A fitted model's guesses for known or invented materials (not first-principles results)

When the In–Te antisite pair in ClInS$_{3}$Te (P2$_{1}$/c) (charge: 0) is calculated with ML-r2SCAN+rVV10, the total energy change on exchanging the positions of two nearby atoms is 1.67 eV.
When the point defect Li$_{\mathrm{Be}}$ in Al$_{12}$BeCa$_{2}$S$_{21}$ (P1) is calculated with ML-r2SCAN with HSE06 band edges (remark: further charges may be stable), the charge-state transition level (0/-1) referenced to the VBM is 1.15 eV.
When the interface of Al$_{0.4375}$Ga$_{0.5625}$As$_{0.4375}$Sb$_{0.5625}$ with InP grown on InP(001) is calculated with ML-HSE06 + SOC (remark: this method failed a lab check), the barrier height for electrons going from the first layer to the second layer is -0.63 eV.
When LaSbAsPd2 (P4/nmm) is calculated with ML-r2SCAN+rVV10, the plasma frequency is 3.75 eV.
When amorphous Si63Y37 oxynitride with 21% N is calculated with ML-r2SCAN (remark: a learned potential made the glass), the low-frequency dielectric constant is 10.3.
We ran ML-r2SCAN+rVV10 on amorphous Al68Zr20Hf12 oxide (remark: a learned potential made the glass) and found that its Young modulus is 153 GPa.
We ran ML-r2SCAN on ordered Cu$_{2}$Hg$_{0.6}$Zn$_{0.4}$SnS$_{4}$ (C2) and found that its incompressibility is 73 GPa.
We ran ML-r2SCAN+rVV10 on bilayer MoCu2S4 (remark: this method failed a lab check) and found that its work of adhesion is 0.282 J/m^2.
When amorphous Zn45Ge33W13As9 oxide is calculated with ML-r2SCAN+rVV10 (remark: a learned potential made the glass), the Young modulus is 66 GPa.
We ran ML-HSE06 on CaLaVMoO6 (P21) and found that its predicted electronic band gap is 1.51 eV.
When Al$_{7}$Ba$_{7}$Sb$_{7}$Se$_{29}$Si$_{2}$ (P2$_{1}$/m) is calculated with ML-HSE06, the ε$_{∞}$ is 6.94.
We ran ML-HSE06 on O$_{4}$Zn$_{2}$Zr(001) (P4$_{3}$22) (from the bulk band edges) and found that its ionization energy is 7.15 eV.
We ran ML-r2SCAN on vanadium metal(110) (I-43m) and found that its surface energy is 2.58 J/m^2.
When the interface of Al$_{0.375}$In$_{0.625}$P with Ga$_{0.375}$Al$_{0.625}$As grown on GaAs(001) is calculated with ML-HSE06 + SOC (remark: this method failed a lab check), the barrier height for holes going from the first layer to the second layer is -0.28 eV.
When a-As–Sb–Te (33 at.% As, 37 at.% Sb and 30 at.% Te) is calculated with ML-r2SCAN with HSE06's shift (remark: a learned potential made the glass; this method failed a lab check), the predicted E$_{Tauc}$ is 0.43 eV.
When the point defect S$_{\mathrm{i}}$ in In$_{4}$H$_{11}$C$_{6}$SClO$_{4}$ (P-1) (in the growth that favours it most) is calculated with ML-r2SCAN with HSE06 band edges (remark: further charges may be stable), the formation energy (E$_{F}$ = E$_{g}$/2) is 1.81 eV.
When Er$_{3}$Po$_{6}$Sc(010) (Pnnm) is calculated with ML-r2SCAN (remark: 4f levels left out), the ionization energy is 4.89 eV.
We ran ML-r2SCAN on Sc$_{6}$Se$_{14}$Si$_{2}$Zn (P3) and found that its G-modulus is 26.7 GPa.
We ran ML-r2SCAN on an isolated Ba impurity in A15 wolfram and found that its E$_{sol}$ relative to the pure solute element is 7.35 eV.
We ran an ML model of a learned potential on amorphous Ge16Si7S62Te15 and found that its mass per unit volume is 2.81 g cm⁻³.
When the (130) surface of Y4HfC5 (I4) is calculated with ML-r2SCAN, the workfunction is 3.09 eV.
We ran ML-r2SCAN on AsGeN$_{3}$(100) (P2$_{1}$) and found that its ionization energy is 6.90 eV.
We ran ML-r2SCAN on a-Zn–Co–H (32 at.% Zn, 9 at.% Co and 59 at.% H, mass density 2.170 g cm⁻³) (remark: a learned potential made the glass) and found that its low-frequency dielectric constant is 13.2.
When Hf$_{2}$Ni$_{6}$Y(001) (I4$_{1}$/amd) is calculated with ML-r2SCAN, the surface energy is 1.86 J/m^2.